Surrogate-model predictions

Within ML-HSE06 hybrid DFT, the Sr_Hf–K_i pair in monoclinic HfO2 is found to have a pair binding energy (energy cost of separating the pair) for (Sr_Hf–K_i)^{2+} formed from Sr_Hf^{+} + K_i^{+} of 0.15 eV.